Estimates, from a fitted model

For each compound: ML-estimated average volume per atom [Å³]; ML-estimated highest Γ-point phonon frequency [cm⁻¹]; ML-estimated formation enthalpy [eV per atom]
TaYbSr2O6, 13.8, 790, -3.53
SnZn3SeO8, 12.5, 890, -1.53
CrGd2Se3S12, 24, 490, -0.78
Ir0.42Pd0.42Ru0.06Rh0.1, 14.3, 240, 0.05
Sr2CdO2Au1.35Cu0.15Se2, 19.7, 470, -1.65
K2GaH3C2O7, 12.0, 2600, -1.63
Ca2Zn2RhF12, 13.2, 620, -2.95
Sr2CrO3FeP, 14.6, 620, -2.23